# Estimates from a network trained on simulations for possibly hypothetical materials (not simulated directly)

Calculations on BaLaCa₄ (space group No. 51) with ML-DFT-r2SCAN yield a dip position in the reflection spectrum of 492 nm.
With ML-DFT-r2SCAN, we obtain for Ca₁₂HfV₇WO₃₄ (space group No. 1) (at 300 K) a mode-heat-capacity-weighted average anharmonic linewidth as a percentage of frequency of 4.10.